Values estimated by a neural network for real and hypothetical materials

crystal  space group  system  theory  result
Ca5CrN5  Pbcm  (001) surface  an ML model of the study of adsorption in HSE06 (starting from r²SCAN+rVV10's structures)  E$_{ad}$ of O using HSE06 -0.96 eV
orthorhombic LiGe  Imma, No. 74  (110) face  ML-RPBE  DFT (RPBE) adsorption energy for Cl* -1.37 eV
hexagonal Ce$_2$Ni$_{12}$Sb$_7$  P$\bar{6}$, No. 174  (12$\bar{3}$0) face  ML-r²SCAN  E$_{ads}$ of OOH (r2SCAN) 2.44 eV
V3OGe  Cmcm  (010) surface  an ML model of the study of adsorption in HSE06+D4 (starting from r²SCAN's structures)  HSE06-D4 E$_{ad}$ of H -0.64 eV
monoclinic C$_8$H$_5$BrO$_3$  P2$_1$/c, No. 14  (11$\bar{2}$) face  ML-RPBE  RPBE E$_{ad}$(OH) 1.05 eV
monoclinic La$_2$V$_3$Ge$_4$  P2$_1$/c, No. 14  (001) face  ML-RPBE  DFT (RPBE) adsorption energy for O* -2.24 eV
orthorhombic La$_3$Mg$_4$Al$_4$  Immm, No. 71  (121) face  ML-RPBE  DFT (RPBE) adsorption energy for N* -1.48 eV
tetragonal La$_3$Fe$_3$Si$_6$Ni$_2$Pt  I4mm, No. 107  (101) face  an ML model of the study of adsorption in HSE06+D4 (starting from r²SCAN's structures)  HSE06-D4 E$_{ad}$ of H -0.77 eV